Surrogate-model predictions

{"formula": "HfZrO4", "sg": "Pc", "case": "Si migration by the interstitial mechanism, ordered ferroelectric, charge 0", "xc": "ML-predicted HSE06", "migration barrier [eV]": 1.28}
{"formula": "anatase TiO2", "sg": "I41/amd", "case": "Fe on Ti's site next to interstitial Na", "xc": "ML-HSE06", "pairing energy (positive if bound) for Fe_Ti^{-1} + Na_i^{+1} → (Fe_Ti–Na_i)^{0} [eV]": 0.22}
{"formula": "4H-SiC", "case": "N_Si–B_C center", "xc": "ML-HSE06", "remark": "shallow levels aren't counted", "charge-state transition level (0/-1) referenced to the VBM [eV]": 2.71}
{"formula": "zinc-blende InP", "case": "migration of the platinum interstitial, neutral charge state", "xc": "estimated r²SCAN", "migration barrier [eV]": 0.74}
{"formula": "cubic Sc2O3", "sg": "Ia-3, no. 206", "case": "C_i–La_Sc center", "xc": "ML-HSE06", "remark": "shallow levels aren't counted", "charge-state transition level (+1/0) referenced to the VBM [eV]": 3.07}
{"formula": "Y2O3", "sg": "Ia-3", "case": "As migration by the vacancy mechanism, bixbyite, on O's site, paired with a vacancy of O, charge +1", "xc": "ML-HSE06", "migration barrier [eV]": 2.25}
{"formula": "BN", "sg": "F-43m", "case": "In on B's site next to Ti on B's site", "xc": "ML-HSE06", "remark": "shallow levels aren't counted", "charge-state transition level (+1/0) referenced to the VBM [eV]": 3.77}
{"formula": "monoclinic HfO2", "sg": "P21/c", "case": "In on Hf's site next to Li on Hf's site", "xc": "ML-HSE06", "pairing energy (positive if bound) for Fermi level at the host's own trapped hole's level [eV]": 0.57}
{"formula": "α-quartz GeO2", "sg": "P3121", "case": "N on O's site next to interstitial Li", "xc": "ML-estimated HSE06", "pairing energy (positive if bound) for N_O^{+1} + Li_i^{+1} → (N_O–Li_i)^{+2} [eV]": -0.87}
{"formula": "θ-Al2O3", "case": "N_O–Be_Al center", "xc": "ML-estimated HSE06", "pairing energy (positive if bound) for Be_Al^{+1} + N_O^{+2} → (Be_Al–N_O)^{+3} [eV]": 2.59}
{"formula": "wurtzite BeO", "sg": "P6_3mc, no. 186", "case": "N_i–Ga_O center", "xc": "surrogate HSE06", "pairing energy (positive if bound) for Ga_O^{-3} + N_i^{-3} → (Ga_O–N_i)^{-6} [eV]": -1.47}
{"formula": "beta-Ga2O3", "case": "Ni_i–Zr_Ga center", "xc": "ML-predicted HSE06", "remark": "shallow levels aren't counted", "charge-state transition level (+3/+2) referenced to the VBM [eV]": 2.06}
{"formula": "diamond-cubic Si", "case": "migration of the Sn_Si–V_Si pair, 2+ charge state", "xc": "ML-HSE06", "migration barrier [eV]": 1.75}
{"formula": "SnO2", "sg": "P42/mnm", "case": "Sb migration by the interstitial mechanism, rutile, charge +1", "xc": "ML-predicted r²SCAN", "migration barrier [eV]": 0.75}
{"formula": "zinc-blende BAs", "case": "migration of the Zr_B–V_B pair, neutral charge state", "xc": "ML-predicted r²SCAN", "migration barrier [eV]": 3.98}
{"formula": "ZB GaAs", "case": "Ni_Ga–Ag_Ga center", "xc": "ML-HSE06", "remark": "shallow levels aren't counted", "charge-state transition level (-2/-3) referenced to the VBM [eV]": 0.93}
{"formula": "C", "sg": "Fd-3m, no. 227", "case": "N_C–Cl_C center", "xc": "surrogate HSE06", "remark": "shallow levels aren't counted", "charge-state transition level (+1/0) referenced to the VBM [eV]": 3.12}
{"formula": "m-ZrO2", "case": "Cu_i–Zn_Zr center", "xc": "estimated HSE06", "pairing energy (positive if bound) for EF = Ev + Eg/2 [eV]": 1.55}
{"formula": "rhombohedral LaAlO3", "sg": "R-3c, no. 167", "case": "Mo_La–Mg_Al center", "xc": "estimated HSE06", "pairing energy (positive if bound) for Mg_Al^{-1} + Mo_La^{0} → (Mg_Al–Mo_La)^{-1} [eV]": 0.23}
{"formula": "α-GaN", "case": "Li_i–Nb_Ga center", "xc": "ML-predicted HSE06", "remark": "shallow levels aren't counted", "charge-state transition level (+2/+1) referenced to the VBM [eV]": 2.13}
{"formula": "InGaZnO4", "sg": "P2/m", "case": "Nb on Ga's site next to P on Zn's site, an ordered alloy", "xc": "surrogate HSE06", "pairing energy (positive if bound) for Nb_Ga^{+2} + P_Zn^{+3} → (Nb_Ga–P_Zn)^{+5} [eV]": -1.32}
{"formula": "WC-type TaN", "case": "migration of the Hf_N–V_N pair", "xc": "ML-estimated r²SCAN", "migration barrier [eV]": 5.01}
{"formula": "β-Si3N4", "case": "N_i–Ag_Si center", "xc": "estimated HSE06", "remark": "shallow levels aren't counted", "charge-state transition level (0/-1) referenced to the VBM [eV]": 1.69}
{"formula": "α-quartz SiO2", "case": "migration of the copper interstitial, 2+ charge state", "xc": "ML-predicted r²SCAN", "migration barrier [eV]": 0.23}